Machine-learning estimates, not calculations

{"formula": "ScS (100) on a NbO (100) substrate", "xc": "ML-estimated r2SCAN+rVV10", "work of separation per unit area [J/m2]": 1.69}
{"formula": "Pd (111) coating on B-terminated MgB2 (10−14) (aluminium diboride type)", "xc": "ML-estimated r2SCAN+rVV10", "remark": "this method has passed no lab check, and failed one on pairs that react", "interface separation energy [J/m2]": 3.65}
{"formula": "Pnma IrGe(101) on Fm-3m Co2FeAl(111)", "xc": "ML-estimated r2SCAN+rVV10", "work of separation per unit area [J/m2]": 3.82}
{"formula": "Fm-3m ZrO2(111) on Pm-3m BaZrO3(100)", "xc": "ML-estimated r2SCAN+rVV10", "work of separation per unit area [J/m2]": 1.61}
{"formula": "Ag (001) coating on ZrSi2 (001) (C49 type)", "xc": "ML-estimated r2SCAN+rVV10", "remark": "this method has passed no lab check, and failed one on pairs that react", "interface separation energy [J/m2]": 2.08}
{"formula": "W2C (111) on a NaI (110) substrate", "xc": "ML-estimated r2SCAN+rVV10", "remark": "this method failed a lab check: work of separation", "work of separation per unit area [J/m2]": 0.9}
{"formula": "Im-3m Nb(110) on Fd-3m YIr2(100)", "xc": "ML-estimated r2SCAN+rVV10", "work of separation per unit area [J/m2]": 4.33}
{"formula": "Nb5N6 (0001) on a SnS (100) substrate", "xc": "ML-estimated r2SCAN+rVV10", "remark": "this method failed a lab check: work of separation", "work of separation per unit area [J/m2]": 1.75}
{"formula": "ZrRh3 (100) on a LaCuO3 (01-12) substrate", "xc": "ML-estimated r2SCAN+rVV10", "work of separation per unit area [J/m2]": 6.16}
{"formula": "BaAg5 (0001) on a GeSe (100) substrate", "xc": "ML-estimated r2SCAN+rVV10", "remark": "this method failed a lab check: work of separation", "work of separation per unit area [J/m2]": 0.91}
{"formula": "FePt (001) on a LaRh (010) substrate", "xc": "ML-estimated r2SCAN+rVV10", "work of separation per unit area [J/m2]": 2.72}
{"formula": "PtGeSe (100) on an AgAlO2 (10-10) substrate", "xc": "ML-estimated r2SCAN+rVV10", "work of separation per unit area [J/m2]": 1.02}
{"formula": "Ac2O3 (0001) on a MgS (100) substrate", "xc": "ML-estimated r2SCAN+rVV10", "work of separation per unit area [J/m2]": 1.26}
{"formula": "Ba3SnO (110) on a FeP2 (001) substrate", "xc": "ML-estimated r2SCAN+rVV10", "remark": "this method failed a lab check: work of separation", "work of separation per unit area [J/m2]": 1.43}
{"formula": "Ni3B (010) on a Zr3AlN (021) substrate", "xc": "ML-estimated r2SCAN+rVV10", "work of separation per unit area [J/m2]": 4.97}
{"formula": "ZrN (100) on a LaSn3 (111) substrate", "xc": "ML-estimated r2SCAN+rVV10", "work of separation per unit area [J/m2]": 1.36}